Predictions of a model fitted to DFT (not first-principles results)

compound, space group, system, theory, "Tr(κL)/3 of the isotopically pure material at 300 K (BTE, r2SCAN functional) [W m-1 K-1]"
Na2MnGeSe4, "I-4, No. 82", temperature: 300, ML-r²SCAN+rVV10, 0.89